* Sc₈Pt₂Ga (space group Imm2): ML-r²SCAN volume-normalised absorption cross-section of a small spherical particle in water over 400–700 nm 18 μm²/μm³
* Fe2MgU (space group P21/c): ML-r²SCAN volume-normalised absorption cross-section of a small spherical particle in water over 400–700 nm 12 μm²/μm³
* SrBe₁₃ (space group Fm3̄c): ML-r²SCAN volume-normalised absorption cross-section of a small spherical particle in water over 400–700 nm 15 μm²/μm³
* Ho₂Ti₆Cu₂S₅ (space group P6₃mc): ML-r²SCAN volume-normalised absorption cross-section of a small spherical particle in water over 400–700 nm 19 μm²/μm³
* ScZr₂Au₃ (space group Cmmm): ML-r²SCAN volume-normalised absorption cross-section of a small spherical particle in water over 400–700 nm 24 μm²/μm³
* GdZr₄Ru₅ (space group P4/mmm): ML-r²SCAN volume-normalised absorption cross-section of a small spherical particle in water over 400–700 nm 11 μm²/μm³
* TaRhZn₂ (space group P4mm): ML-r²SCAN volume-normalised absorption cross-section of a small spherical particle in water over 400–700 nm 13 μm²/μm³
* Au₂Rh₅Ir (space group Pbam): ML-r²SCAN volume-normalised absorption cross-section of a small spherical particle in water over 400–700 nm 9 μm²/μm³